According to ML-HSE06+SOC, Ge/AlxGa1−xAs (x = 0.125), coherently strained to (001)-oriented Si (remark: this method failed a lab check) has a CBO (Al0.125Ga0.875As − Ge) of 0.00 eV.

At the ML-r2SCAN+rVV10 level, GaS monolayer supported on VS2 shows an unrelaxed W_sep of 0.26 J/m2.